Machine-learning estimates, not calculations

At the estimated HSE06 level, the Ni_Si-Na_i pair in zinc-blende SiC shows a fixed-charge binding energy (q = 0) of 0.84 eV. According to estimated HSE06, Ge on the Si site paired with Pt in place of one Si atom in silicon has an energy lowering upon pairing, Ge_Si(0) + Pt_Si(+2) → Ge_Si–Pt_Si(+2) of 0.01 eV. According to ML-estimated HSE06, the Nb_Sc-V_O complex in C-type Sc2O3 has a fixed-charge binding energy for Nb_Sc(+1) + v_O(+1) → Nb_Sc–v_O(+2) of 0.14 eV. At the surrogate HSE06 level, the nearest-neighbour pair of an interstitial Fe atom and one As atom in place of a host Ge atom in diamond-cubic Ge (space group Fd-3m) shows a reaction energy gain for As_Ge(+1) + Fe_i(+1) → As_Ge–Fe_i(+2) of -0.28 eV. According to surrogate HSE06, a nearest-neighbor pair of Ga at a Si site and Be on the Si site in zinc-blende SiGe (an ordered alloy) has a binding energy (positive if they attract) (Be_Si(-2) + Ga_Si(-1) + h⁺ → Be_Si–Ga_Si(-2)) of -0.24 eV. At the surrogate HSE06 level, Ba on Si's site next to interstitial Li in α-quartz SiO2 shows a binding energy of the pair in charge state +1 of 1.28 eV. At the ML-HSE06 level, N on O's site next to interstitial Fe in tetragonal SrTiO3 shows a binding energy associated with N_O(-1) + Fe_i(0) → N_O–Fe_i(-1) of 0.1 eV. According to estimated HSE06, the nearest-neighbour pair of a single Zn atom replacing In and Y at a site normally held by Ga in CuAu-type InGaAs2 (an ordered alloy) has a binding energy (positive if they attract) (Fermi level at the conduction band's bottom) of 0.09 eV. At the estimated HSE06 level, C substituting for O adjacent to interstitial K in m-HfO2 shows a reaction energy gain for C_O(-1) + K_i(+1) → C_O–K_i(0) of 0.61 eV. According to surrogate HSE06, a complex of Ti substituting for Al and La at a site normally held by Al at nearest-neighbour separation in wurtzite AlN has a pair binding energy for a Fermi level at mid-gap of 0.26 eV. According to ML-estimated HSE06, Al on Zn's site next to Ni on Zn's site in wurtzite ZnO (space group P63mc) has a pair binding energy for a Fermi level at the valence band's top of -0.42 eV. At the surrogate HSE06 level, tungsten replacing a boron atom next to an oxygen atom at an interstitial site in BN (space group F-43m) shows an energy gain upon W_B(0) + O_i(0) → W_B–O_i(0) of 2.98 eV. According to surrogate HSE06, germanium in place of one hafnium atom beside substitutional boron on the zirconium sublattice in Hf0.5Zr0.5O2 in hafnia's polar orthorhombic form, with Hf and Zr in alternate (001) planes has a binding energy (positive if they attract) (B_Zr(+1) + Ge_Hf(0) → B_Zr–Ge_Hf(+1)) of 0.77 eV. At the ML-HSE06 level, a complex of a Br atom occupying an O site and Ga replacing a Mg atom in rock-salt MgO shows a complex binding energy, Br_O(-1) + Ga_Mg(-1) → Br_O–Ga_Mg(-2) of 0.95 eV. According to ML-predicted HSE06, interstitial Co next to interstitial K in rhombohedral LaAlO3 (space group R-3c) has an energy released by the reaction Co_i(+2) + K_i(+1) → Co_i–K_i(+3) of -0.18 eV. At the estimated HSE06 level, substitutional Ni on the In site and an extra O atom between lattice sites on neighbouring sites in bixbyite In2O3 shows a Fermi-level-dependent binding energy at the host's own trapped hole's level of 0.08 eV. According to surrogate HSE06, Hf on Ga's site next to Zr on Ga's site in zinc-blende GaAs (space group F-43m) has a fixed-charge binding energy for Hf_Ga(+1) + Zr_Ga(+1) + 2 e⁻ → Hf_Ga–Zr_Ga(0) of -0.09 eV. According to ML-estimated HSE06, a N_O substitution paired with interstitial Ni in β-Ga2O3 has a binding energy for N_O(-1) + Ni_i(0) → N_O–Ni_i(-1) of 0.36 eV. According to estimated HSE06, S on O's site next to interstitial Na in A-type La2O3 has a binding energy of the +3 complex of -0.08 eV. At the ML-HSE06 level, Na at an Al site beside a Fe atom occupying an Al site in θ-Al2O3 (space group C2/m) shows a complex binding energy for total charge 0 of 0.85 eV. At the ML-estimated HSE06 level, a complex of an Al_Zn substitution and an extra, interstitial Ga atom in crystalline InGaZnO4, with Ga and Zn ordered in rows shows an energy released by the reaction Al_Zn(+1) + Ga_i(+3) → Al_Zn–Ga_i(+4) of -1.21 eV. According to estimated HSE06, Be at a site normally held by Si and substitutional Hf on the Si site side by side in beta-Si3N4 has a binding energy of the neutral pair of 0.71 eV. At the surrogate HSE06 level, an extra F atom between lattice sites adjacent to one Sc atom in place of a host Cu atom in cuprite Cu2O shows a complex binding energy, Sc_Cu(0) + F_i(-1) → Sc_Cu–F_i(-1) of 0.64 eV. According to surrogate HSE06, Ca on Zr's site next to Sn on Zr's site in baddeleyite (ZrO2) has a neutral-state association energy of 0.41 eV. According to ML-HSE06, Ta on Y's site next to a vacancy of Y in cubic Y2O3 (space group Ia-3) has a binding energy (positive if they attract) (Ta_Y(+2) + v_Y(-3) → Ta_Y–v_Y(-1)) of 1.96 eV. At the ML-estimated HSE06 level, a complex of Cd at a site normally held by Si and an extra N atom between lattice sites at nearest-neighbour separation in orthorhombic Si2N2O shows a binding energy of the neutral pair of 2.27 eV. At the ML-predicted HSE06 level, the first-neighbour pair formed by Sc substituting for Ca and substitutional Y on the Ca site in cubic CaF2 shows an energy released by the reaction Sc_Ca(-1) + Y_Ca(+1) → Sc_Ca–Y_Ca(0) of 0.91 eV. According to estimated HSE06, C in place of one Ga atom paired with interstitial Cl in zinc-blende GaSb has a binding energy when E_F lies at mid-gap of 0.8 eV. According to estimated HSE06, interstitial Be paired with an extra, interstitial Cu atom in zinc-blende ZnSe has a binding energy of the neutral pair of 0.92 eV. According to surrogate HSE06, Fe on Ga's site next to Nb on Ga's site in zinc-blende GaP has a binding energy (positive if they attract) (Fe_Ga(-1) + Nb_Ga(+1) → Fe_Ga–Nb_Ga(0)) of 0.51 eV. According to ML-estimated HSE06, Ga in place of one C atom next to Ge in place of one C atom in cubic diamond (C) has a complex binding energy with E_F at the valence band's top of 1.36 eV. According to surrogate HSE06, Be on Ga's site next to interstitial Co in wurtzite GaN has a binding energy (Fermi level at the conduction band's bottom) of 1.15 eV.